Formula	Functional	Remark	Predicted Tauc gap [eV]
amorphous Zr66Ta19Nb15 oxide	ML-r2SCAN with HSE06's shift	a learned potential made the glass; this method failed a lab check	4.5
a-P0.37Se0.02S0.61	ML-r2SCAN with HSE06's shift	a learned potential made the glass; this method failed a lab check	2.6
amorphous Si37Ge40Ta23	ML-r2SCAN with HSE06's shift	a learned potential made the glass; this method failed a lab check	1.6
a-Ta0.67Pb0.21Al0.12O2.065	ML-r2SCAN with HSE06's shift	a learned potential made the glass; this method failed a lab check	4.4
amorphous Mn62Pb34Ca4 oxide	ML-r2SCAN with HSE06's shift	a learned potential made the glass; this method failed a lab check	3.4
a-Ti0.66Ge0.26Al0.08O1.96	ML-r2SCAN with HSE06's shift	a learned potential made the glass; this method failed a lab check	4.2
amorphous Pb88Y12 oxide	ML-r2SCAN with HSE06's shift	a learned potential made the glass; this method failed a lab check	2.6
a-Zn0.72Si0.15W0.1Ge0.03O1.38	ML-r2SCAN with HSE06's shift	a learned potential made the glass; this method failed a lab check	3.6
amorphous Zr61Ta23Al16 oxynitride with 14% N	ML-r2SCAN with HSE06's shift	a learned potential made the glass; this method failed a lab check	4.0
a-Si0.43Ge0.37K0.2O1.7	ML-r2SCAN with HSE06's shift	a learned potential made the glass; this method failed a lab check	5.2
a-LuAlHfOxNy (Lu:Al:Hf = 72:19:9, O:N = 95:5)	ML-r2SCAN with HSE06's shift	a learned potential made the glass; this method failed a lab check	4.6
amorphous Sb28Te72	ML-r2SCAN with HSE06's shift	a learned potential made the glass; this method failed a lab check	0.5
amorphous La44Si30Nb26 oxide	ML-r2SCAN with HSE06's shift	a learned potential made the glass; this method failed a lab check	4.8
a-Ca0.54Hf0.23Al0.23O1.345	ML-r2SCAN with HSE06's shift	a learned potential made the glass; this method failed a lab check	5.4
amorphous Hf52N19Sc15K14 oxide	ML-r2SCAN with HSE06's shift	a learned potential made the glass; this method failed a lab check	4.4
a-Ti0.64Si0.19Al0.17O1.915	ML-r2SCAN with HSE06's shift	a learned potential made the glass; this method failed a lab check	4.2
a-Y0.26In0.24Te0.5	ML-r2SCAN with HSE06's shift	a learned potential made the glass; this method failed a lab check	1.4
a-Mg0.72Sc0.28O1.14	ML-r2SCAN with HSE06's shift	a learned potential made the glass; this method failed a lab check	5.0
amorphous Si68Y21Al11 oxynitride with 14% N	ML-r2SCAN with HSE06's shift	a learned potential made the glass; this method failed a lab check	5.6
a-Sn0.32Se0.68	ML-r2SCAN with HSE06's shift	a learned potential made the glass; this method failed a lab check	1.0
a-La0.59Al0.26Sr0.15O1.425	ML-r2SCAN with HSE06's shift	a learned potential made the glass; this method failed a lab check	5.1
a-Si0.41Zr0.41B0.18O1.91	ML-r2SCAN with HSE06's shift	a learned potential made the glass; this method failed a lab check	5.6
a-Ta0.67La0.2Al0.13O2.17	ML-r2SCAN with HSE06's shift	a learned potential made the glass; this method failed a lab check	4.9
amorphous W52Mg48 oxide	ML-r2SCAN with HSE06's shift	a learned potential made the glass; this method failed a lab check	4.4
amorphous Nb50Te40Zr10 oxide	ML-r2SCAN with HSE06's shift	a learned potential made the glass; this method failed a lab check	3.8
a-Ag0.28Sb0.24Te0.12S0.36	ML-r2SCAN with HSE06's shift	a learned potential made the glass; this method failed a lab check	1.1
a-Zr0.59Al0.23Ta0.18O1.975	ML-r2SCAN with HSE06's shift	a learned potential made the glass; this method failed a lab check	5.0
amorphous Hf84Ba11Ta5 oxide	ML-r2SCAN with HSE06's shift	a learned potential made the glass; this method failed a lab check	5.3
a-AlBSiOxNy (Al:B:Si = 47:34:19, O:N = 85:15)	ML-r2SCAN with HSE06's shift	a learned potential made the glass; this method failed a lab check	5.8
amorphous H47Ca40B13 oxynitride with 18% N	ML-r2SCAN with HSE06's shift	a learned potential made the glass; this method failed a lab check	5.0
amorphous Ta72Al21Pb7 oxide	ML-r2SCAN with HSE06's shift	a learned potential made the glass; this method failed a lab check	4.7
a-Ti0.59Nb0.28Zr0.13O2.14	ML-r2SCAN with HSE06's shift	a learned potential made the glass; this method failed a lab check	4.1